Estimated by a model fitted to DFT

1. ZnSe, diffusion of the Ge_Zn-V_Zn complex, net charge 0: surrogate HSE06 hybrid DFT migration barrier 1.81 eV
2. ZnO, complex formed by potassium in an interstitial position and potassium replacing zinc: ML-HSE06 hybrid DFT Eb (K_Zn^{-} + K_i^{+} ⇌ (K_Zn–K_i)^{0}, positive = bound) 0.71 eV
3. 2H-WSe2 in P63/mmc, Sc on W's site next to Ti on W's site: ML-estimated HSE06 hybrid DFT Eb (Sc_W^{2-} + Ti_W^{-} ⇌ (Sc_W–Ti_W)^{3-}, positive = bound) -0.71 eV
4. quartz (SiO2) in P3221, complex formed by an oxygen monovacancy and silver replacing silicon: ML-estimated HSE06 hybrid DFT Eb (p-type limit, EF = Ev, positive = bound) 2.56 eV
5. theta-Al2O3, complex formed by niobium replacing aluminum and boron replacing aluminum: estimated HSE06 hybrid DFT (remark: shallow levels aren't counted) charge-state transition level (2+/+) under the CBM 3.34 eV
6. MgO, complex formed by hydrogen in an interstitial position and cadmium replacing magnesium: ML-predicted HSE06 hybrid DFT (remark: shallow levels aren't counted) charge-state transition level (+/-) referenced to the VBM 4.78 eV
7. monoclinic HfO2, complex formed by niobium replacing hafnium and indium replacing hafnium: ML-HSE06 hybrid DFT Eb (In_Hf^{-} + Nb_Hf^{0} ⇌ (In_Hf–Nb_Hf)^{-}, positive = bound) 0.07 eV
8. zinc-blende SiGe in F-43m, Mg on Si's site next to interstitial F, an ordered alloy: surrogate HSE06 hybrid DFT (remark: shallow levels aren't counted) charge-state transition level (-/3-) referenced to the VBM 1.07 eV